In3Ir2RhSc3 (No. 189) / ML-r2SCAN / best-axis ρλ: 12.6 ×10⁻¹⁶ Ω m²
Mg5Cu3Sb6Pt6Au6 (No. 146) / ML-r2SCAN+rVV10 / best-axis ρλ: 17.6 ×10⁻¹⁶ Ω m²
Zn5Rh6Fe (No. 65) / ML-r2SCAN / best-axis ρλ: 11.3 ×10⁻¹⁶ Ω m²
Rh4Ir5Mo2Ti (No. 65) / ML-r2SCAN / best-axis ρλ: 8.7 ×10⁻¹⁶ Ω m²